Machine-learning estimates for known or invented materials (not first-principles results):

- C14H10Cl2N4 (C2/c): ML-r2SCAN+rVV10 formation energy 0.01 eV atom⁻¹
- K$_2$BaCeTe$_4$ (P$\bar{1}$): ML-HSE06 predicted E$_g$ 1.29 eV